ML-DFT-r2SCAN predicts that Mg4Al6O12S (space group I-43m) has an abs(dh) of 0.0 pC/N.
ML-r2SCAN+rVV10 and r2SCAN gives MgGa2Re3Te5Se5 (space group F-43m) an abs(dh) of 0.1 pC/N.
ML-r2SCAN+U and HSE06 gives K3Co2H7 (space group Pmm2) an abs(dh) of 1.4 pC/N.
ML-DFT-r2SCAN predicts that Cd2CS4 (space group I-42m) has an abs(dh) of 0.0 pC/N.
ML-r2SCAN+U and HSE06 gives Cr2Ru2O11 (space group R32) an abs(dh) of 0.6 pC/N.
ML-r2SCAN+rVV10 and r2SCAN gives Na6Y15Zr5Ag9Se40 (space group Cc) an abs(dh) of 1.4 pC/N.
ML-r2SCAN+rVV10 and r2SCAN predicts that ordered Cd0.2Zn0.8Te0.8S0.2 (space group Imm2) has an abs(dh) of 0.3 pC/N.
ML-DFT-r2SCAN predicts that Ga8SbAs7 (space group F-43m) has an abs(dh) of 0.0 pC/N.
ML-r2SCAN+rVV10 and r2SCAN predicts that Ba4AgTe2N2O8 (space group Amm2) has an abs(dh) of 2.3 pC/N.
ML-DFT-r2SCAN predicts that AgZnGaTe3 (space group Cm) has an abs(dh) of 0.4 pC/N.
ML-r2SCAN+rVV10 and r2SCAN predicts that BiSe2 (space group P21) has an abs(dh) of 8.3 pC/N.
ML-DFT-r2SCAN predicts that Mg3InGaO6 (space group R3m) has an abs(dh) of 0.7 pC/N.